Surrogate-model predictions

{"formula": "SiC", "sg": "P63mc", "case": "K migration by the vacancy mechanism, 4H, on C's site, paired with a vacancy of C, charge -3", "xc": "estimated r²SCAN", "migration barrier [eV]": 4.25}
{"formula": "orthorhombic Si2N2O", "case": "interstitial carbon diffusion, doubly negative", "xc": "surrogate HSE", "migration barrier [eV]": 2.19}
{"formula": "C", "sg": "Fd-3m", "case": "Cr migration by the interstitial mechanism, diamond-cubic, charge +1", "xc": "estimated r²SCAN", "migration barrier [eV]": 1.92}
{"formula": "MgO", "case": "interstitial manganese diffusion, singly positive", "xc": "estimated r²SCAN", "migration barrier [eV]": 0.66}
{"formula": "WS2", "sg": "P63/mmc", "case": "Ge migration by the interstitial mechanism, bulk 2H, charge +4", "xc": "ML-estimated HSE", "migration barrier [eV]": 1.66}
{"formula": "GaP", "case": "vacancy-assisted diffusion of substitutional calcium on gallium sites, net charge -4", "xc": "estimated r²SCAN", "migration barrier [eV]": 2.21}
{"formula": "rutile TiO2", "case": "interstitial iron diffusion, net charge +4", "xc": "ML-predicted HSE", "migration barrier [eV]": 1.39}
{"formula": "Ge", "sg": "Fd-3m", "case": "C migration by the interstitial mechanism, diamond-cubic, charge +2", "xc": "estimated r²SCAN", "migration barrier [eV]": 0.65}
{"formula": "GaSb", "case": "interstitial cobalt diffusion, singly positive", "xc": "estimated r²SCAN", "migration barrier [eV]": 0.43}
{"formula": "polar orthorhombic HfO2", "case": "vacancy-assisted diffusion of substitutional rhenium on hafnium sites, triply negative", "xc": "ML-estimated r²SCAN", "migration barrier [eV]": 3.02}
{"formula": "rutile SnO2", "case": "interstitial bromine diffusion, singly negative", "xc": "estimated r²SCAN", "migration barrier [eV]": 0.39}
{"formula": "TiN", "sg": "Fm-3m", "case": "Zr migration by the vacancy mechanism, rock-salt, on N's site, paired with a vacancy of N", "xc": "ML-estimated r²SCAN", "migration barrier [eV]": 3.63}
{"formula": "GaN", "case": "vacancy-assisted diffusion of substitutional tantalum on gallium sites, doubly negative", "xc": "surrogate HSE", "migration barrier [eV]": 2.59}
{"formula": "Si", "sg": "Fd-3m", "case": "Y migration by the vacancy mechanism, diamond-cubic, on Si's site, paired with a vacancy of Si, charge 0", "xc": "estimated r²SCAN", "migration barrier [eV]": 2.62}
{"formula": "CaF2", "sg": "Fm-3m", "case": "S migration by the interstitial mechanism, fluorite-type, charge -2", "xc": "ML-estimated HSE", "migration barrier [eV]": 1.58}
{"formula": "ZnTe", "case": "vacancy-assisted diffusion of substitutional yttrium on zinc sites, singly negative", "xc": "ML-predicted r²SCAN", "migration barrier [eV]": 1.49}
{"formula": "tetragonal ZrO2", "case": "vacancy-assisted diffusion of substitutional gallium on zirconium sites, net charge -5", "xc": "ML-r²SCAN", "migration barrier [eV]": 2.58}
{"formula": "zincblende ZnS", "case": "vacancy-assisted diffusion of substitutional scandium on zinc sites, singly negative", "xc": "ML-predicted r²SCAN", "migration barrier [eV]": 1.39}
{"formula": "bulk 2H-MoS2", "case": "interstitial hydrogen diffusion, singly negative", "xc": "surrogate r²SCAN", "migration barrier [eV]": 0.67}
{"formula": "garnet Y3Al5O12", "case": "interstitial tellurium diffusion, doubly positive", "xc": "ML-r²SCAN", "migration barrier [eV]": 1.14}
{"formula": "SiO2", "sg": "P3221", "case": "N migration by the interstitial mechanism, α-quartz, charge 0", "xc": "estimated r²SCAN", "migration barrier [eV]": 1.32}
{"formula": "YOF", "sg": "R-3m", "case": "Br migration by the interstitial mechanism, rhombohedral, charge +1", "xc": "ML-r²SCAN", "migration barrier [eV]": 1.13}
{"formula": "ZrSiO4", "sg": "I41/amd", "case": "C migration by the vacancy mechanism, zircon-type, on O's site, paired with a vacancy of O, charge 0", "xc": "ML-r²SCAN", "migration barrier [eV]": 2.58}
{"formula": "hexagonal La2O3", "case": "interstitial tantalum diffusion, doubly positive", "xc": "ML-HSE", "migration barrier [eV]": 1.72}